Ba2LaPt4Ge3 (P-4m2) / ML-r2SCAN meta-GGA / density of states at the Fermi level: 0.49 per eV per atom
BaIr2P3 (Cmcm) / ML-r2SCAN meta-GGA / density of states at the Fermi level: 0.32 per eV per atom